Approximate values: calculated results with some random noise added.

Approximate HSE06 with spin–orbit coupling predicts the band offset CBM(second layer) − CBM(first layer) for the Ge0.125Si0.875/Ge0.8125Si0.1875 interface grown on Si(001) to be about 0.4 eV.
Note that the approximate HSE06 with spin–orbit coupling band offset CBM(second layer) − CBM(first layer) for In0.5625Al0.4375As/AlAs0.5625Sb0.4375 on InP(001) is about 0.80 eV.
Our approximate HSE06 with spin–orbit coupling estimate of the band offset CBM(second layer) − CBM(first layer) for the Si0.59375Ge0.375Sn0.03125/Ge0.5Si0.5 interface grown on Si0.5Ge0.5(001) is about -0.1 eV.
Using approximate HSE06 with spin–orbit coupling, we find that the band offset CBM(second layer) − CBM(first layer) for In0.1875Al0.125Ga0.6875Sb/Al0.9375Ga0.0625Sb on InAs0.5Sb0.5(001) is about 0.4 eV.
In the case of the PbSn0.5Zr0.5O3/CaHfO3 interface grown on PrScO3(001) (remark: this method failed a lab check: barrier for electrons), the band offset CBM(second layer) − CBM(first layer) from approximate dielectric-dependent hybrid with spin–orbit coupling is about 2.86 eV.
The approximate HSE06 with spin–orbit coupling value of the band offset CBM(second layer) − CBM(first layer) for In0.6875Al0.3125As0.75P0.25/InP on InP(001) is about -0.10 eV.
In approximate HSE06 with spin–orbit coupling, the band offset CBM(second layer) − CBM(first layer) associated with the In0.6875Al0.3125As0.6875P0.3125/InP interface grown on InP(110) is about -0.44 eV.
Entry for the MgTe0.25Se0.75/AlSb interface grown on InAs(110) (remark: this method failed a lab check: barrier for electrons): approximate HSE06 with spin–orbit coupling band offset CBM(second layer) − CBM(first layer) = about 0.3 eV.
Property: band offset CBM(second layer) − CBM(first layer); system: the Bi0.5La0.5InO3/SrZrO3 interface grown on SrZrO3(001) (remark: this method failed a lab check: barrier for electrons); approximate dielectric-dependent hybrid with spin–orbit coupling value: 0.99 eV.
Applied to In0.1875Al0.8125P/AlAs0.9375P0.0625 on GaAs(001), approximate HSE06 with spin–orbit coupling gives the band offset CBM(second layer) − CBM(first layer) as about 0.44 eV.
Here the band offset CBM(second layer) − CBM(first layer) for the β-Ga0.75Al1.25O3/β-AlGaO3 interface grown on β-Al0.75Ga1.25O3(−201) is given by approximate dielectric-dependent hybrid with spin–orbit coupling as about -0.22 eV.
With the approximate dielectric-dependent hybrid with spin–orbit coupling functional, the band offset CBM(second layer) − CBM(first layer) for the SrSnO3/KNbO3 interface grown on BaTiO3(001) (remark: this method failed a lab check: barrier for electrons) works out to about -0.52 eV.
Estimated band offset CBM(second layer) − CBM(first layer) for the In0.5625Ga0.4375As0.125Sb0.875/GaSb interface grown on InAs(110) (approximate HSE06 with spin–orbit coupling): 0.2 eV.
